# Values estimated by a neural network for known or invented materials

At the ML-r²SCAN with HSE06's shift level, amorphous Si₂₀B₁₃.₉Ba₉.₆O₂₈.₂N₂₈.₂ (remark: a learned potential made the glass; this method failed a lab check) shows a predicted optical band gap (Tauc) of 4.63 eV.
At the ML-r²SCAN with HSE06's shift level, amorphous germanium-sulfur (54 at.% Ge and 46 at.% S) (remark: a learned potential made the glass; this method failed a lab check) shows a predicted optical band gap (Tauc) of 0.73 eV.
According to ML-r²SCAN with HSE06's shift, amorphous S6Se94 (remark: a learned potential made the glass; this method failed a lab check) has a predicted optical band gap (Tauc) of 1.50 eV.
According to ML-r²SCAN with HSE06's shift, amorphous Ta28Se46Bi19As7 (remark: a learned potential made the glass; this method failed a lab check) has a predicted optical band gap (Tauc) of 1.64 eV.
According to ML-r²SCAN with HSE06's shift, amorphous Al₂₁.₈La₁₆.₉Si₅.₈O₂₇.₈N₂₇.₈ (remark: a learned potential made the glass; this method failed a lab check) has a predicted optical band gap (Tauc) of 3.78 eV.
At the ML-r²SCAN with HSE06's shift level, amorphous Al₁₅.₁Y₁₁.₆B₈.₉Nb₃.₁O₆₁.₂ (remark: a learned potential made the glass; this method failed a lab check) shows a predicted optical band gap (Tauc) of 4.71 eV.
According to ML-r²SCAN with HSE06's shift, 54.8Al2O3–27TiO2–14.3ZrO2–4Ta2O5 glass (mol%) (remark: a learned potential made the glass; this method failed a lab check) has a predicted optical band gap (Tauc) of 4.40 eV.
At the ML-r²SCAN with HSE06's shift level, amorphous silver-antimony-selenium (5 at.% Ag, 40 at.% Sb and 55 at.% Se) (remark: a learned potential made the glass; this method failed a lab check) shows a predicted optical band gap (Tauc) of 1.18 eV.